Surrogate-model predictions

polar orthorhombic HfO2, F on O's site next to Nb on Hf's site
functional: ML-HSE06
binding energy (positive if they attract) (Fermi level at mid-gap): -0.19 eV

β-Ga2O3, Na_Ga-H_i complex
functional: surrogate HSE06
complex binding energy, Na_Ga(+1) + H_i(+1) → Na_Ga–H_i(+2): 0.5 eV

wurtzite GaN, C_Ga-F_N complex
functional: ML-predicted HSE06
reaction energy gain for C_Ga(+1) + F_N(0) + e⁻ → C_Ga–F_N(0): 2.12 eV

4H-SiC (P63mc), As on Si's site next to interstitial Na
functional: ML-estimated HSE06
reaction energy gain for As_Si(+1) + Na_i(+1) → As_Si–Na_i(+2): -0.45 eV